Q: What does ML-r²SCAN give for a (100)-oriented surface of Ni$_2$AuZn$_8$ (C2/m)?
A: The work function is 4.33 eV.

Q: What does ML-r²SCAN give for the (110) surface of Ag3Hg (Pm-3m)?
A: The work function is 4.26 eV.